Predictions of a model fitted to DFT for materials that may not exist (not simulated directly)

[ML-DFT-HSE06] BiIn3S4 (Cc), F_S center (remark: further charges may be stable): E(+/0) - E_VBM = 1.19 eV
[ML-r²SCAN with HSE06 band edges] Ga3O3(PO4) (R3m), C_O center (remark: further charges may be stable): E(+/0) - E_VBM = 2.84 eV
[ML-r²SCAN+rVV10 with HSE06 band edges] Zn4(P2S6)3 (C2/m), N_S center (remark: further charges may be stable): E(+/0) - E_VBM = 0.24 eV
[ML-DFT-HSE06] HfPtO4 (I41/amd), Pt_Hf center (remark: further charges may be stable): E(+/0) - E_VBM = 0.18 eV
[ML-r²SCAN with HSE06 band edges] BiAsTe3 (Fdd2), V_As center (remark: further charges may be stable): E(+/0) - E_VBM = 0.29 eV
[ML-r²SCAN with HSE06 band edges] metavariscite AlPO4·2H2O, V_P center (remark: further charges may be stable): E(+/0) - E_VBM = 2.77 eV
[ML-r²SCAN+rVV10 with HSE06 band edges] B2O3 (R-3c), B_O center (remark: further charges may be stable): E(+/0) - E_VBM = 3.09 eV
[ML-DFT-HSE06] triclinic Mg2B2O5, F_O center (remark: further charges may be stable): E(+/0) - E_VBM = 4.80 eV